Approximate values from a learned model for materials that may not exist:

Task: estimate the ML-r²SCAN+rVV10 result for La2Te3Bi3 in Pmmm.
Answer: interband contribution to ε2 at 2 eV 12.5

Q: What does ML-DFT (r2SCAN) give for SnMnLi2S4 in I-42m?
A: The FM stabilisation energy against the most favourable competing order is -6 meV per magnetic atom.